Machine-learning estimates for known or invented materials.

We ran ML-r2SCAN+rVV10 with HSE06 band edges on Ba2SnO4(001) covered by trigonal Si3N4(10-10) and found that its valence-band offset (film minus the substrate) is 1.05 eV.
When rhombohedral Al2O3(01-12) covered by KMnF3(111) is calculated with ML-r2SCAN+rVV10 with HSE06 band edges, the valence-band offset (film minus the substrate) is 0.66 eV.
We ran an ML model of a dielectric-dependent hybrid + SOC on β-Al1.25In0.5Ga0.25O3/β-AlIn0.25Ga0.75O3 on β-Al1.5Ga0.5O3(−201) (remark: this method failed a lab check) and found that its valence-band offset (first layer minus the second layer) is 0.19 eV.
We ran ML-HSE06 + SOC on In0.5Ga0.5As0.9375P0.0625/Cd0.6875Mg0.3125Se0.875Te0.125 on GaAs(110) (remark: this method failed a lab check) and found that its valence-band offset (first layer minus the second layer) is 0.72 eV.
We ran ML-r²SCAN on amorphous Si71Ta22Ti7 oxynitride with 30% N (remark: a learned potential made the glass) and found that its formation energy E_f is -2.27 eV per atom.
When the junction between InxGa1−xAs (x = 0.5625) and AlSb, strained to InAs (001) is calculated with ML-HSE06 + SOC (remark: this method failed a lab check), the valence-band offset (first layer minus the second layer) is -0.08 eV.
When LaZn6Al6 (No. 71) is calculated with ML-r²SCAN, the incompressibility is 86 GPa.
We ran ML-r2SCAN+rVV10 on monolayer GaS on Pt(100) and found that its unrelaxed W_sep is 1.28 J/m^2.
We ran ML-r²SCAN on Mn3RhO6 (R-3) (remark: without LO-TO splitting) and found that its maximum zone-center phonon frequency (no LO-TO splitting) is 620 cm⁻¹.
When NaSiSbSe5 (P-1) is calculated with ML-r²SCAN, the hole effective mass is 1.42 m₀.
We ran ML-r²SCAN on a dilute Ga solute in Nb (No. 229) and found that its solution enthalpy referenced to the pure solute element is -0.79 eV.
When Ge2Sb2Te5(0001) covered by RbF(100) is calculated with ML-r2SCAN+rVV10 with HSE06 band edges, the valence-band offset (film minus the substrate) is -3.04 eV.